Approximate values: calculated results with some random noise added.

When the InAs<sub>1−x</sub>P<sub>x</sub> (x = 0.625)/In<sub>x</sub>Al<sub>1−x</sub>P (x = 0.9375) heterojunction, strained to InP (001) is treated with approximate HSE06 with spin–orbit coupling, the valence band lineup (InAs<sub>0.375</sub>P<sub>0.625</sub> measured from In<sub>0.9375</sub>Al<sub>0.0625</sub>P) is about 0.3 eV.
With exchange and correlation described by approximate r2SCAN+rVV10, the work of separation per unit area for PtCoO<sub>2</sub>(0001) [R-3m] on top of HfSe<sub>2</sub>(0001) [P-3m1] (remark: this method failed a lab check: work of separation) is about 1.90 J/m2.
For the lowest total energy found for defects 3.92 Å apart minus that of the nearest pair in the -3 charge state for a fluorine–vacancy defect pair (F<sub>O</sub>–Vac<sub>Hf</sub>) in monoclinic hafnium oxide (P2<sub>1</sub>/c), the approximate r²SCAN value is about 1.20 eV.
With exchange and correlation described by approximate HSE, the association energy (energy cost of separating the pair) for neutral defects for an indium–copper defect pair (In<sub>Si</sub>–Cu<sub>i</sub>) in diamond cubic silicon (Fd-3m) is 1.30 eV.
The approximate r2SCAN (VASP, unrelaxed, k points: 4) number for the change in electron Schottky barrier height of P for Si in plane 5 (site 4, with 4 Si as neighbours) at a contact of amorphous Ti0.50Si0.50 on Si, sample 14 is about -0.76 eV.
For reference, the approximate r²SCAN interface segregation energy with respect to a bulk-like site in In<sub>0.5</sub>Al<sub>0.5</sub>As for Si in place of Al, Ga or In at the interface of In0.5Al0.5As on In0.5Ga0.5As(001) (0.72×10¹⁴ per cm²) is -0.22 eV.
